# Predictions of a model fitted to DFT for materials that may not exist

[ML-r2SCAN+U] K₅CsNi₅(P₂O₇)₄ [P1]: bulk modulus = 51 GPa